Properties predicted by machine learning for materials that may not exist (not calculations)

cubic NaF(100)/rhombohedral Al₂O₃(0001) junction by ML-r²SCAN+rVV10 (remark: this method failed a lab check) → work of separation 1.23 J/m²
P21/m HfS3(001) on Fm-3m TaC(100) by ML-r²SCAN+rVV10 (remark: this method failed a lab check) → work of separation 0.74 J/m²
F-43m AlSb(110) on P63mc GaN(10-10), fit 2 by ML-r²SCAN+rVV10 (remark: this method failed a lab check) → work of separation 1.40 J/m²
cubic BaNbO₃(100)/monoclinic Ga₂O₃(100) junction by ML-r²SCAN+rVV10 (remark: this method failed a lab check) → work of separation 2.05 J/m²
TiO₂(112) (I4₁/amd)/6H SiC(0001)B junction by ML-r²SCAN+rVV10 (remark: this method failed a lab check) → work of separation 2.63 J/m²
L12 ScRh₃(110)/cubic LaMg(110) junction, lattice match 2 by ML-r²SCAN+rVV10 (remark: this method failed a lab check) → work of separation 4.00 J/m²
cubic RbI(100)/hexagonal BeO(101̄0) junction by ML-r²SCAN+rVV10 (remark: this method failed a lab check) → work of separation 0.37 J/m²
fcc Ag(100)/SnSe(100) (Pnma) junction, lattice match 2 by ML-r²SCAN+rVV10 (remark: this method failed a lab check) → work of separation 0.87 J/m²
monoclinic MoO₂(101̄)/tetragonal HgCdTe₂(100) [zincblende (110)] junction by ML-r²SCAN+rVV10 (remark: this method failed a lab check) → work of separation 0.41 J/m²
rhombohedral KPrTe₂(0001)/hexagonal ZnO(101̄0) junction by ML-r²SCAN+rVV10 (remark: this method failed a lab check) → work of separation 0.48 J/m²
hexagonal GaS(0001)/rhombohedral LaCuO₂(011̄2) junction by ML-r²SCAN+rVV10 (remark: this method failed a lab check) → work of separation 0.35 J/m²
tetragonal Sn(110)/orthorhombic Sb₂Se₃(101) junction by ML-r²SCAN+rVV10 (remark: this method failed a lab check) → work of separation 0.49 J/m²
MAX-phase Zr₂InN(0001)/orthorhombic ZnGeN₂(120) junction by ML-r²SCAN+rVV10 (remark: this method failed a lab check) → work of separation 3.91 J/m²
hexagonal La(0001)/TiSi₂(010) (Fddd) junction by ML-r²SCAN+rVV10 (remark: this method failed a lab check) → work of separation 2.65 J/m²
I4/mcm CuAl2(101) on Cmcm InVO4(011) by ML-r²SCAN+rVV10 (remark: this method failed a lab check) → work of separation 1.65 J/m²
monoclinic ZrS₃(001)/cubic InP(100) junction, lattice match 2 by ML-r²SCAN+rVV10 (remark: this method failed a lab check) → work of separation 0.36 J/m²
orthorhombic ScAlN₂(100) [wurtzite (11-20)]/orthorhombic MgB₄(100) junction by ML-r²SCAN+rVV10 (remark: this method failed a lab check) → work of separation 1.73 J/m²
I-42d ZnSiAs2(110) on F-43m BAs(110) by ML-r²SCAN+rVV10 (remark: this method failed a lab check) → work of separation 1.37 J/m²
monoclinic In₆S₇(100)/cubic SrTiO₃(110) junction by ML-r²SCAN+rVV10 (remark: this method failed a lab check) → work of separation 0.89 J/m²
cubic SrHg(110)/rhombohedral BiFeO₃(112̄0) junction by ML-r²SCAN+rVV10 (remark: this method failed a lab check) → work of separation 2.16 J/m²
P63/mmc NiSb(10-11) on P21/c SrNb2O6(010) by ML-r²SCAN+rVV10 (remark: this method failed a lab check) → work of separation 1.02 J/m²
rhombohedral B₆As(101̄1)/chalcopyrite AgAlTe₂(110) junction by ML-r²SCAN+rVV10 (remark: this method failed a lab check) → work of separation 1.49 J/m²
β′-NbRu(101)/tetragonal InGaSb₂(001) [zincblende (100)] junction by ML-r²SCAN+rVV10 (remark: this method failed a lab check) → work of separation 2.25 J/m²
Fm-3m ThSe(100) on F-43m GaP(110) by ML-r²SCAN+rVV10 (remark: this method failed a lab check) → work of separation 1.31 J/m²